A fitted model's guesses:

[an ML model of a learned potential] a-La0.51Si0.49OxNy (N/(N+O) = 0.3): ρ = 4.89 g/cc
[an ML model of a learned potential] a-Al16Ga15Se69: ρ = 4.12 g/cc
[an ML model of a learned potential] a-Si0.71Sc0.17Al0.12O1.855: ρ = 2.43 g/cc
[an ML model of a learned potential] a-Ta0.83Mg0.17OxNy (N/(N+O) = 0.12): ρ = 6.09 g/cc
[an ML model of a learned potential] a-Si0.52Mg0.48O1.52: ρ = 2.59 g/cc
[an ML model of a learned potential] a-Si0.79Y0.21O1.895: ρ = 2.77 g/cc
[an ML model of a learned potential] a-Al0.58Si0.42OxNy (N/(N+O) = 0.29): ρ = 2.81 g/cc
[an ML model of a learned potential] a-As54S46: ρ = 3.32 g/cc
[an ML model of a learned potential] a-Ge11Sb12Se77: ρ = 4.43 g/cc
[an ML model of a learned potential] a-Si0.46Al0.42Y0.12O1.73: ρ = 2.82 g/cc
[an ML model of a learned potential] a-Si0.42Al0.38Y0.2OxNy (N/(N+O) = 0.15): ρ = 3.26 g/cc
[an ML model of a learned potential] amorphous Sb16Si16S56Se12: ρ = 2.91 g/cc
[an ML model of a learned potential] a-Al0.62Si0.2Ti0.18O1.69: ρ = 2.96 g/cc
[an ML model of a learned potential] a-Ge39S55Si6: ρ = 3.14 g/cc
[an ML model of a learned potential] a-Si0.78Mg0.14Ta0.08OxNy (N/(N+O) = 0.36): ρ = 3.20 g/cc
[an ML model of a learned potential] a-Mg0.83Sc0.17O1.085: ρ = 3.16 g/cc
[an ML model of a learned potential] a-Si0.42Ta0.3Sc0.28O2.01: ρ = 4.29 g/cc
[an ML model of a learned potential] a-Al0.72Sc0.23Ta0.05O1.55: ρ = 3.55 g/cc
[an ML model of a learned potential] a-Si0.61La0.24Sc0.15OxNy (N/(N+O) = 0.09): ρ = 3.67 g/cc
[an ML model of a learned potential] a-Sr0.48Si0.42Y0.05Sc0.05O1.47: ρ = 3.73 g/cc
[an ML model of a learned potential] a-Si0.91Al0.09O1.955: ρ = 2.20 g/cc
[an ML model of a learned potential] a-As16S84: ρ = 2.35 g/cc
[an ML model of a learned potential] a-Ga0.67Al0.25Ta0.08OxNy (N/(N+O) = 0.39): ρ = 4.57 g/cc
[an ML model of a learned potential] a-Si0.96La0.04OxNy (N/(N+O) = 0.23): ρ = 2.64 g/cc